Estimates from a network trained on simulations for known or invented materials (not first-principles results).

Calculations on a PtTe2 contact to phosphorene monolayer with ML-r2SCAN+rVV10 with HSE06 band edges (remark: this method failed a lab check) yield a φBn of 0.53 eV.
With ML-r2SCAN+rVV10 with HSE06 band edges, we obtain for a CoSi2(111) contact to Bi2Te3 monolayer (remark: this method failed a lab check) a φBn of -0.57 eV.
With ML-r2SCAN+rVV10 with HSE06 band edges, we obtain for a CoSi2(110) contact to BiOBr monolayer (remark: this method failed a lab check) a φBn of -0.16 eV.
Calculations on a CuZn(110) contact to SnSe2 monolayer with ML-r2SCAN+rVV10 with HSE06 band edges (remark: this method failed a lab check) yield a φBn of 0.28 eV.
With ML-r2SCAN+rVV10 with HSE06 band edges, we obtain for a 1T-TaS2 contact to α-In2Se3 monolayer (octahedral In down) (remark: this method failed a lab check) a φBn of 0.01 eV.
Calculations on an Al(110) contact to BiOBr monolayer with ML-r2SCAN+rVV10 with HSE06 band edges (remark: this method failed a lab check) yield a φBn of -0.51 eV.
With ML-r2SCAN+rVV10 with HSE06 band edges, we obtain for an In(001) contact to MoSSe monolayer (S side down) (remark: this method failed a lab check) a φBn of 0.26 eV.
With ML-r2SCAN+rVV10 with HSE06 band edges, we obtain for a Zn(10-10) contact to α-In2Se3 monolayer (tetrahedral In down) (remark: this method failed a lab check) a φBn of 0.24 eV.
With ML-r2SCAN+rVV10 with HSE06 band edges, we obtain for an Au(111) contact to WSi2N4 monolayer (remark: this method failed a lab check) a φBn of 1.56 eV.
Calculations on a RuAl(110) contact to ZrSe2 monolayer with ML-r2SCAN+rVV10 with HSE06 band edges (remark: this method failed a lab check) yield a φBn of 0.36 eV.
Calculations on a Cr(110) contact to MoS2 monolayer with ML-r2SCAN+rVV10 with HSE06 band edges (remark: this method failed a lab check) yield a φBn of 0.85 eV.
With ML-r2SCAN+rVV10 with HSE06 band edges, we obtain for a Ca2N contact to BiOI monolayer (remark: this method failed a lab check) a φBn of -0.73 eV.
With ML-r2SCAN+rVV10 with HSE06 band edges, we obtain for a Cu(100) contact to GaS monolayer (remark: this method failed a lab check) a φBn of 0.59 eV.
With ML-r2SCAN+rVV10 with HSE06 band edges, we obtain for a Re(0001) contact to ZrSe2 monolayer (remark: this method failed a lab check) a φBn of 0.30 eV.
With ML-r2SCAN+rVV10 with HSE06 band edges, we obtain for monolayer GaSe on W(110) (remark: this method failed a lab check) a φBn of 1.14 eV.
Calculations on a Sn(100) contact to MoSi2N4 monolayer with ML-r2SCAN+rVV10 with HSE06 band edges (remark: this method failed a lab check) yield a φBn of 0.44 eV.
Calculations on a VS2 contact to α-In2Se3 monolayer (tetrahedral In down) with ML-r2SCAN+rVV10 with HSE06 band edges (remark: this method failed a lab check) yield a φBn of 1.28 eV.
Calculations on a Nb2CS2 contact to BiOBr monolayer with ML-r2SCAN+rVV10 with HSE06 band edges (remark: this method failed a lab check) yield a φBn of 0.86 eV.
Calculations on a TaC(100) contact to SnS2 monolayer with ML-r2SCAN+rVV10 with HSE06 band edges (remark: this method failed a lab check) yield a φBn of 0.14 eV.
Calculations on monolayer SnS2 on Pb(111) with ML-r2SCAN+rVV10 with HSE06 band edges (remark: this method failed a lab check) yield a φBn of 0.16 eV.
Calculations on monolayer GaSe on Cu3Au(111) with ML-r2SCAN+rVV10 with HSE06 band edges (remark: this method failed a lab check) yield a φBn of 0.77 eV.
With ML-r2SCAN+rVV10 with HSE06 band edges, we obtain for a Pt(100) contact to MoTe2 monolayer (remark: this method failed a lab check) a φBn of 0.82 eV.
Calculations on a ZrSiS contact to MoSe2 monolayer with ML-r2SCAN+rVV10 with HSE06 band edges (remark: this method failed a lab check) yield a φBn of 1.06 eV.
Calculations on an Au(110) contact to BiOCl monolayer with ML-r2SCAN+rVV10 with HSE06 band edges (remark: this method failed a lab check) yield a φBn of -0.09 eV.
Calculations on a TaSe2 contact to TiS3 monolayer with ML-r2SCAN+rVV10 with HSE06 band edges (remark: this method failed a lab check) yield a φBn of 0.79 eV.
With ML-r2SCAN+rVV10 with HSE06 band edges, we obtain for a NiSi2(110) contact to Bi2Se3 monolayer (remark: this method failed a lab check) a φBn of -0.69 eV.
Calculations on a TaN(100) contact to SnO monolayer with ML-r2SCAN+rVV10 with HSE06 band edges (remark: this method failed a lab check) yield a φBn of 1.52 eV.
With ML-r2SCAN+rVV10 with HSE06 band edges, we obtain for a NbC(100) contact to ZrNCl monolayer (remark: this method failed a lab check) a φBn of 0.06 eV.
With ML-r2SCAN+rVV10 with HSE06 band edges, we obtain for a ZrSiTe contact to BiOI monolayer (remark: this method failed a lab check) a φBn of 0.10 eV.
Calculations on a CuZn(110) contact to PdS2 monolayer with ML-r2SCAN+rVV10 with HSE06 band edges (remark: this method failed a lab check) yield a φBn of 0.60 eV.
With ML-r2SCAN+rVV10 with HSE06 band edges, we obtain for a CoSi2(110) contact to SnO monolayer (remark: this method failed a lab check) a φBn of 1.59 eV.
With ML-r2SCAN+rVV10 with HSE06 band edges, we obtain for monolayer TiS3 on Ca2N (remark: this method failed a lab check) a φBn of 0.13 eV.